Surrogate-model predictions for possibly hypothetical materials:

Calculations on Pd₅Ru₆Ga (Immm) with ML-DFT (r2SCAN) yield a permittivity at 633 nm (ε2) of 32.1. With ML-DFT (r2SCAN), we obtain for La₂Pd₁₆In (R3m) a permittivity at 633 nm (ε2) of 20.4.